These calculated values have been blurred a little, so none is exact.

The approximate r2SCAN with HSE06 band edges value of the hole barrier for ReB2 on SiGe(001) (remark: this method failed its lab check) is about 0.3 eV.
Based on approximate r2SCAN with hybrid band edges, the hole barrier for amorphous Ti0.7La0.3O1.85 on GaN (remark: a learned potential made the glass) is estimated at 0.95 eV.
We report the approximate r2SCAN with HSE06 band edges hole barrier for a Pt3Ir electrode on a-Al2O3 (remark: a learned potential made the glass; doubtful) as about 3.0 eV.
For the hole barrier for crystalline HfZrN2 on amorphous HfSiO4 with 2 O/nm² between them (remark: a learned potential made the glass; doubtful), the approximate r2SCAN with HSE06 band edges value is about 4.56 eV.
In approximate r2SCAN+rVV10 with HSE06 band edges, the hole barrier associated with TiIr3 (100)/CuSbS2 (001) (remark: this method failed a lab check: a barrier's change between two metals on one substrate) is 1.2 eV.
We report the approximate r2SCAN+rVV10 with HSE06 band edges hole barrier for the ZrN (100)/monolayer phosphorene contact (remark: this method failed a lab check: a barrier's change between two contacts, against spectra) as about 1.20 eV.
The value we adopt for the approximate r2SCAN with HSE06 band edges hole barrier of a crystalline Cu electrode on a-HfSiO4, interfacial oxygen 7 nm⁻² (remark: a learned potential made the glass; doubtful) is 2.4 eV.
Going by approximate r2SCAN with HSE06 band edges, the hole barrier for W2B on a CdTe (001) substrate (remark: this method failed its lab check) should be about 0.6 eV.
For the Nb (110)/monolayer WS2 contact (remark: this method failed a lab check: a barrier's change between two contacts, against spectra), the approximate r2SCAN+rVV10 with HSE06 band edges hole barrier is 1.11 eV.
In the approximate r2SCAN with HSE06 band edges description of Zr3Si2 on a Si (100) substrate, with Bi segregated at the interface (remark: this method failed its lab check), the hole barrier is 0.4 eV.
What does approximate r2SCAN with HSE06 band edges give for the hole barrier of InP3 on a GaAs (110) substrate (remark: this method failed its lab check)? about 1.16 eV.
System: Cr on Cd2SeTe(110) (remark: this method failed a lab check: a barrier's change between two contacts on one III–V crystal; this method failed a lab check: a barrier's change between two nitrides or other such compounds on Si or Ge); functional: approximate r2SCAN with HSE06 band edges; hole barrier: about 1.61 eV.
In this work, the hole barrier for YPt2 on 6H-SiC(0001) (remark: this method failed its lab check) at the approximate r2SCAN with HSE06 band edges level is 1.61 eV.
